# Values estimated by a neural network

a-BiOxNy (O:N = 86:14) by ML-r²SCAN+rVV10 (remark: a learned potential made the glass) → density 8.1 g/cm³
a-As0.3Sb0.25Te0.45 by ML-r²SCAN+rVV10 (remark: a learned potential made the glass) → density 5.6 g/cm³
a-Si0.03Sb0.84Te0.13 by ML-r²SCAN+rVV10 (remark: a learned potential made the glass) → density 6.0 g/cm³
amorphous Si39Ti37Al24 oxide by ML-r²SCAN+rVV10 (remark: a learned potential made the glass) → density 2.9 g/cm³
amorphous Nb66Al34 by ML-r²SCAN (remark: a learned potential made the glass) → density 6.7 g/cm³
a-Ti0.69Nb0.2La0.06Zr0.05O2.07 by ML-r²SCAN+rVV10 (remark: a learned potential made the glass) → density 4.4 g/cm³
a-Al0.72Pb0.22Ca0.06O1.36 by ML-r²SCAN+rVV10 (remark: a learned potential made the glass) → density 4.6 g/cm³
a-W0.8Ca0.2O2.6 by ML-r²SCAN+rVV10 (remark: a learned potential made the glass) → density 5.3 g/cm³
amorphous Si41W47Se12 by ML-r²SCAN+rVV10 (remark: a learned potential made the glass) → density 11.1 g/cm³
amorphous Si61B22Al17 oxynitride with 63% N by ML-r²SCAN+rVV10 (remark: a learned potential made the glass) → density 2.7 g/cm³
amorphous Al65Na27Si8 oxide by ML-r²SCAN+rVV10 (remark: a learned potential made the glass) → density 2.7 g/cm³
a-Si0.38Hf0.36Al0.26O1.87 by ML-r²SCAN+rVV10 (remark: a learned potential made the glass) → density 5.1 g/cm³